Provenance: each value below was estimated by a machine-learned model emulating the named method, and none was calculated or measured. Some random noise has been added.

According to ML-estimated r²SCAN, the interfacial work of separation (both surfaces relaxed, impurity retained by the one that binds it more strongly) for Ir(001) in contact with Ga₂O₃(100) (β-gallia type) across an interface containing N at a dose of 1.4e14 cm^-2 (remark: not checked against measurements) equals about 0.4 J m⁻².
Note that the ML-estimated r2SCAN+rVV10 work of adhesion (energy per area to part the interface into relaxed surfaces, leaving the impurity where the energy is lower) for the interface between Cu(111) and MnP-structured NiSi(011) containing a sheet density of 1.2e15 Mg atoms per cm² (remark: this method has passed no lab check, and failed one on pairs that react) is about 2.50 J m⁻².
In the case of In(101)/B-terminated aluminium diboride-structured VB₂(0001) with Cl at a dose of 1.2e15 cm^-2 between film and substrate (remark: this method has passed no lab check, and failed one on pairs that react), the relaxed separation energy per unit area from ML-estimated r2SCAN+rVV10 is 0.39 J m⁻².
Entry for the Mo(110)/β-YF3-structured YF₃(010) interface after the addition of a sheet density of 1.1e15 Al atoms per cm² (remark: not checked against measurements): ML-estimated r²SCAN relaxed work of separation (cost per unit area of detaching the film, with the impurity on the more favourable face) = about 0.4 J m⁻².
The short answer is that the ML-estimated r2SCAN+rVV10 work of separation after relaxation for Cu(111) on pseudobrookite-structured Ta₃N₅(011) with Zr at 3.6 atoms per nm² between them (remark: this method failed its lab check) is 1.9 J m⁻².
If you need the relaxed separation work for MnP-structured PtSi(111) covered first with C impurities at 1.3e15 cm⁻² and then with TiN(001) (remark: this method has passed no lab check, and failed one on pairs that react), ML-estimated r2SCAN+rVV10 gives 1.2 J m⁻².
For reference, the ML-estimated r²SCAN relaxed film-substrate work of separation for an interface holding Si at a dose of 7.0e14 cm^-2 between Pt(001) and fluorite-structured SrF₂(111) (remark: not checked against measurements) is about 0.2 J m⁻².
What does ML-estimated r2SCAN+rVV10 give for the relaxed adhesion energy (work per area to split the interface, minimized over which surface keeps the impurity) of Sn(100) deposited over O at a coverage of 1.00 ML on Ta-terminated aluminium diboride-structured TaB₂(0001) (remark: this method has passed no lab check, and failed one on pairs that react)? 0.6 J m⁻².
In this work, the relaxed separation energy per unit area for an interface holding S at 13.0 atoms per nm² between Ni(111) and rhombohedral trifluoride-structured AlF₃(112̄0) (remark: not checked against measurements) at the ML-estimated r²SCAN level is about 0.08 J m⁻².
